Surrogate-model predictions

tetragonal NbGa3 (101)/cubic NaCl (100) stack / estimated r2SCAN+rVV10 (remark: this method failed a lab check: work of separation) / separation work 0.4 J/m^2
cubic TiNiSn (110)/monoclinic As2Se3 (010) stack / estimated r2SCAN+rVV10 / separation work 1.6 J/m^2
tetragonal V3S (110)/cubic LuIr2 (111) stack / estimated r2SCAN+rVV10 / separation work 4.1 J/m^2
tetragonal TiAl3 (101)/hexagonal LiNbO2 (0001) stack / estimated r2SCAN+rVV10 (remark: this method failed a lab check: work of separation) / separation work 0.9 J/m^2
cubic CdTe (100)/cubic ErAuSn (110) stack / estimated r2SCAN+rVV10 / separation work 1.2 J/m^2
trigonal NiTe2 (0001)/cubic PrH2 (110) stack / estimated r2SCAN+rVV10 / separation work 1.3 J/m^2
Pd (111) on a K-terminated cubic perovskite-structured KMgF3 (001) substrate / estimated r2SCAN+rVV10 (remark: this method failed a lab check: a work of adhesion's change between two substrates) / ideal work of separation (W_sep) 0.4 J/m^2
hexagonal Tl (0001)/tetragonal Ca4As2O (001) stack / estimated r2SCAN+rVV10 (remark: this method failed a lab check: work of separation) / separation work 0.7 J/m^2